Machine-learning estimates for known or invented materials

Ca3NiNb2O9 (space group P-3m1) was studied in ML-r²SCAN+U and HSE06, where its largest ω_LO among the polar modes equals 856 cm^-1.
CaAlSiH (space group P3m1) was studied in ML-DFT (r2SCAN), where its largest ω_LO among the polar modes equals 1330 cm^-1.
Within ML-DFT (r2SCAN), Gd2Mg2O5 (space group Pnnm) is found to have a largest ω_LO among the polar modes of 689 cm^-1.
Within ML-r²SCAN+rVV10 and HSE06, Eu4OBr6 (space group P6_3mc) is found to have a largest ω_LO among the polar modes of 387 cm^-1.
GaSnF7 (space group P2_1) was studied in ML-DFT (r2SCAN), where its largest ω_LO among the polar modes equals 700 cm^-1.
Within ML-r²SCAN+rVV10 and r²SCAN, AgPb4O4Br (space group P4/n) is found to have a largest ω_LO among the polar modes of 544 cm^-1.
Within ML-DFT (r2SCAN), BP (boron phosphide) (space group P4_2/mnm) is found to have a largest ω_LO among the polar modes of 848 cm^-1.
Sr5Au2O8 (space group I4/mmm) was studied in ML-DFT (r2SCAN), where its largest ω_LO among the polar modes equals 607 cm^-1.